rhombohedral CaGe2O4Sr [R3c] was studied in ML-r2SCAN (remark: without LO-TO splitting), where its highest phonon wavenumber at q = 0 (without LO–TO splitting) equals 721 1/cm.
Within ML-r2SCAN+rVV10, a (110)-oriented surface of orthorhombic LaNa2O5P [Pna21] is found to have a surface energy γ of 0.9 J/m^2.
A nitrogen-for-oxygen substitution (NO) in monoclinic C7H7LiO4 [P21/c] was studied in ML-HSE06 (remark: further charges may be stable), where its trap level Et − Ev (0/-) equals 2.0 eV.
Within ML-r2SCAN, tetragonal EuF8HfK2 [I-4] is found to have a CBM effective mass of 2.3 m_e.
Within ML-r2SCAN+U, monoclinic Co5F20MnSn3Zn [P2] is found to have a bulk elastic modulus of 48 GPa.
amorphous GeSiBSe (atomic ratio Ge:Si:B:Se = 30:6:32:32) was studied in ML-r2SCAN+rVV10 (remark: a learned potential made the glass), where its ΔE_form equals 0.0 eV/atom.
Within ML-r2SCAN, a (110)-oriented surface of cubic CaMn3Te4 [P-43m] is found to have a surface energy γ of 0.4 J/m^2.
Within ML-r2SCAN+rVV10, amorphous Si19Hf14.3O66.7 (remark: a learned potential made the glass) is found to have a dens. of 5.0 g/cm3.
Within ML-r2SCAN, hexagonal Ca2Cu6Sr [P6/mmm] is found to have a Drude plasma frequency of 5.3 eV.
A (121)-oriented surface of orthorhombic As2PtSm [Pnma] was studied in ML-r2SCAN, where its surface energy γ equals 0.9 J/m^2.
A sulfur monovacancy (VS) in tetragonal Ag2CuS4Ta [P-42m] was studied in ML-DD-RSH-CAM (remark: further charges may be stable), where its trap level Et − Ev (0/-) equals 3.2 eV.
cubic AgF6GaRb2 [Fm-3m] was studied in ML-r2SCAN, where its mh* equals 3.0 m_e.
cubic Ca4O9SSn2 [Im-3m] was studied in ML-HSE06, where its estimated bandgap equals 1.4 eV.
Within ML-r2SCAN+rVV10, Cd32Be6AsReSe40 [P-4] is found to have an estimated bandgap of 0.5 eV.
tetragonal O6Pd2Ti [P42/mnm] was studied in ML-r2SCAN, quasi-harmonic to first order, where its direction-averaged linear expansion coefficient αL(300 K) computed with the r2SCAN functional equals 5 10⁻⁶/K.
Within ML-DD-RSH-CAM, the hydrogen interstitial (H_i) in cubic ordered Mg0.25Hg0.75Se [P-43m] (remark: further charges may be stable) is found to have a trap level Et − Ev (+/0) of 1.1 eV.
Within ML-r2SCAN+rVV10 with HSE06 band edges, F-43m InSb(110) on Cmcm Sr2Ta2O7(010) is found to have a valence band lineup (InSb measured from Sr2Ta2O7) of 3.4 eV.
Within ML-r2SCAN, monoclinic CdGeLi2O4 [Pc] is found to have a CBM effective mass of 0.4 m_e.
F-43m GaSb(100) on Pnma K2SO4(100) was studied in ML-r2SCAN+rVV10 with HSE06 band edges, where its valence band lineup (GaSb measured from K2SO4) equals 4.2 eV.
tetragonal Li8Pd4Y [I4/mmm] was studied in ML-r2SCAN, where its Drude plasma frequency equals 4.4 eV.
Within ML-r2SCAN, orthorhombic AlEr2Si3 [Fmmm] is found to have a ΔEf of -0.6 eV/atom.
Within ML-r2SCAN+rVV10, CaTe [F-43m] (remark: without LO-TO splitting) is found to have a highest phonon wavenumber at q = 0 (without LO–TO splitting) of 187 1/cm.
Within ML-r2SCAN, amorphous SrGeSeS (atomic ratio Sr:Ge:Se:S = 7:11:54:28) (remark: a learned potential made the glass) is found to have a static relative permittivity of 8.
Within ML-r2SCAN+rVV10, a (001)-oriented surface of monoclinic ordered AlTe1.5S4.5 [C2] (from the bulk band edges) is found to have an ionisation energy of 5.7 eV.